Surrogate-model predictions

Task: estimate the estimated hybrid DFT (HSE06) result for the Si-C pair (Si_Al–C_i) in theta-Al2O3.
Answer: complex binding energy for (Si_Al-C_i)¹⁻ formed from Si_Al¹⁺ + C_i²⁻ (isolated defects minus complex) 1.89 eV

Q: What does ML-estimated DFT (r2SCAN) give for Pt migration by the interstitial mechanism in GaP in F-43m (zinc-blende, charge 0)?
A: The migration barrier is 0.66 eV.

Task: estimate the ML-predicted hybrid DFT (HSE06) result for interstitial Ru diffusion in zinc-blende GaSb (+1 charge state).
Answer: migration barrier 0.71 eV

Q: What does estimated hybrid DFT (HSE06) give for Al on In's site next to a vacancy of Zn in InGaZnO4 in P2/m (an ordered alloy)?
A: The complex binding energy for (Al_In-V_Zn)²⁻ formed from Al_In⁰ + V_Zn²⁻ (isolated defects minus complex) is 0.09 eV.

Q: What does surrogate hybrid DFT (HSE06) give for the F-Be pair (F_O–Be_i) in m-ZrO2 (remark: shallow levels aren't counted)?
A: The ε(3+/1+) − Ev is 4.03 eV.

Q: What does surrogate hybrid DFT (HSE06) give for In on Si's site next to Sn on Ge's site in zinc-blende SiGe in F-43m (an ordered alloy)?
A: The complex binding energy for (In_Si-Sn_Ge)¹⁻ formed from In_Si¹⁻ + Sn_Ge⁰ (isolated defects minus complex) is -0.08 eV.

Task: estimate the ML-DFT (r2SCAN) result for diffusion of Ni-site P via Ni vacancies in orthorhombic NiSi.
Answer: migration barrier 2.07 eV

Task: estimate the ML-hybrid DFT (HSE06) result for Ca on Zn's site next to Ni on Zn's site in zinc-blende ZnSe in F-43m.
Answer: complex binding energy for (Ca_Zn-Ni_Zn)¹⁻ formed from Ca_Zn⁰ + Ni_Zn¹⁻ (isolated defects minus complex) 0.09 eV